{"compound": "HgTe", "space_group": "P3_221, #154", "system": "Hg-site Pm, growth conditions giving the lowest defect formation energy", "method": "ML-r2SCAN+rVV10 with HSE06 band edges", "remark": "further charges may be stable", "formation energy with Fermi level in mid gap [eV]": 1.0}
{"compound": "Cu2CdRh2S5", "space_group": "Cm, #8", "system": "Cu vacancy", "method": "ML-hybrid DFT (HSE06)", "remark": "further charges may be stable", "transition level above valence band (0/-1) [eV]": 0.0}
{"compound": "Zn2IrSb6", "space_group": "P-3m1, #164", "method": "ML-DFT (r2SCAN)", "plasma frequency [eV]": 3.7}
{"compound": "trigonal SrGe2", "system": "Ge vacancy (V_Ge) diffusion, path: the easiest", "method": "ML-r2SCAN on a learned potential's paths", "migration barrier [eV]": 0.7}
{"compound": "La4Ga6Te9S6", "space_group": "R-3m", "method": "ML-GW (G0W0@r2SCAN)", "estimated band gap [eV]": 2.0}
{"compound": "Ba2Zr3O8", "space_group": "P-42m, #111", "method": "ML-DFT (r2SCAN)", "mean electron effective mass [electron masses]": 0.8}
{"compound": "LaY2Se4", "space_group": "Cmcm", "method": "ML-r2SCAN+rVV10", "shear modulus [GPa]": 32}
{"compound": "Na3AsSe4", "space_group": "P-42_1c, #114", "system": "(101) face, from the bulk band edges", "method": "ML-DFT (r2SCAN)", "ionization potential [eV]": 4.6}
{"compound": "Tm2NbZnGe2C", "space_group": "P4/mbm", "method": "ML-DFT (r2SCAN)", "remark": "4f levels left out", "estimated band gap [eV]": 0.0}
{"compound": "amorphous Si29Ge15Se56", "method": "ML-r2SCAN+rVV10", "remark": "a learned potential made the glass", "Young's modulus [GPa]": 22}
{"compound": "ZrPtGa", "space_group": "P-62m", "system": "(11-21) surface", "method": "ML-RPBE", "adsorption energy of N by RPBE [eV]": -1.0}
{"compound": "Er3Pt2Ga9", "space_group": "Immm", "method": "ML-DFT (r2SCAN)", "remark": "4f levels left out", "estimated band gap [eV]": 0.0}